Rough figures, taken from calculations and perturbed at random.

For a substitutional Cd impurity (Al or Ga site) at the Al0.5Ga0.5As/GaAs(001) interface (sheet concentration of 0.78×10¹⁴ atoms/cm²), approximate r2SCAN gives the segregation energy (from the interior of Al0.5Ga0.5As) as about 0.00 eV.
The short answer is that the approximate HSE06 segregation energy (from the interior of Al0.5Ga0.5As) for Sb_As at the Al0.5Ga0.5As/GaAs(001) interface (sheet concentration of 1.56×10¹⁴ atoms/cm²) is -0.1 eV.
Going by approximate r2SCAN, the segregation energy (from the interior of Si0.75Ge0.25) for interstitial O at the Si0.75Ge0.25/Si(110) interface (sheet concentration of 1.19×10¹⁴ atoms/cm²) (remark: the alloy is an ordered stand-in) should be about -0.08 eV.
With exchange and correlation described by approximate r2SCAN, the segregation energy (from the interior of Si) for B in place of Ge or Si at the interface of Si0.5Ge0.5 on Si(001) (1.69×10¹⁴ per cm²) (remark: the alloy is an ordered stand-in) is about -0.17 eV.
With approximate r2SCAN, the segregation energy (from the interior of In0.5Al0.5As) for Sc in place of Al, Ga or In at the interface of In0.5Al0.5As on In0.5Ga0.5As(001) (0.72×10¹⁴ per cm²) is -0.1 eV.
Evaluating the segregation energy (from the interior of Ge) for P in place of Ge or Si at the interface of Si0.5Ge0.5 on Ge(001) (0.78×10¹⁴ per cm²) (remark: the alloy is an ordered stand-in) with approximate r2SCAN gives about -0.19 eV.
When Si0.75Ge0.25 on (110) Si with S substitution for either Ge or Si at the interface (sheet concentration of 0.6×10¹⁴ atoms/cm²) (remark: the alloy is an ordered stand-in) is treated with approximate r2SCAN, the segregation energy (from the interior of Si0.75Ge0.25) is about 0.09 eV.
As for a substitutional Mg impurity (Al or Ga site) at the AlN/GaN(0001) interface (sheet concentration of 2.85×10¹⁴ atoms/cm²), the segregation energy (from the interior of GaN) with approximate HSE06 comes out at -0.09 eV.
What does approximate HSE06 give for the segregation energy (from the interior of Si0.5Ge0.5) of the Si0.5Ge0.5/Ge(001) heterojunction with an interfacial Ge or Si atom replaced by C (sheet concentration of 1.55×10¹⁴ atoms/cm²) (remark: the alloy is an ordered stand-in)? 0.00 eV.
Result for Si0.5Ge0.5 on (001) Si with P substitution for either Ge or Si at the interface (sheet concentration of 0.84×10¹⁴ atoms/cm²) (remark: the alloy is an ordered stand-in), approximate r2SCAN level, segregation energy (from the interior of Si): 0.0 eV.
Based on approximate HSE06, the segregation energy (from the interior of GaAs) for interstitial O at the GaAs/Ge(001) interface (sheet concentration of 1.55×10¹⁴ atoms/cm²) (remark: a nearly equal site gives another shift) is estimated at about -0.5 eV.
Based on approximate HSE06, the segregation energy (from the interior of Si0.5Ge0.5) for Si0.5Ge0.5 on (111) Si with Se substitution for either Ge or Si at the interface (sheet concentration of 1.95×10¹⁴ atoms/cm²) (remark: the alloy is an ordered stand-in) is estimated at about 0.0 eV.
According to approximate r2SCAN, the segregation energy (from the interior of Ge) for Ge on (001) Si with Al substitution for either Ge or Si at the interface (sheet concentration of 1.69×10¹⁴ atoms/cm²) equals about 0.11 eV.
[approximate r2SCAN] The segregation energy (from the interior of In0.5Ga0.5P) for the In0.5Al0.5P/In0.5Ga0.5P(001) heterojunction with an interfacial F interstitial (sheet concentration of 0.78×10¹⁴ atoms/cm²) is about -0.58 eV.
Applied to Si0.5Ge0.5 on (110) Si with Sn substitution for either Ge or Si at the interface (sheet concentration of 1.19×10¹⁴ atoms/cm²) (remark: the alloy is an ordered stand-in), approximate HSE06 gives the segregation energy (from the interior of Si0.5Ge0.5) as -0.06 eV.
For Te in place of Ge or Si at the interface of Si0.5Ge0.5 on Si(001) (0.84×10¹⁴ per cm²) (remark: the alloy is an ordered stand-in), approximate r2SCAN gives the segregation energy (from the interior of Si0.5Ge0.5) as -0.13 eV.
In the case of substitutional Sn on the Ge site at the GaAs/Ge(110) interface (sheet concentration of 1.46×10¹⁴ atoms/cm²), the segregation energy (from the interior of Ge) from approximate r2SCAN is about -0.03 eV.
